At the ML-r2SCAN level, Ba3Zn2O5 (C2/m) (at 300 K) shows a frequency below which heat is carried (90%) of 145 cm-1.
At the ML-r2SCAN level, Ce2(CN2)N2 (P-3m1) (at 300 K) shows a frequency below which heat is carried (90%) of 177 cm-1.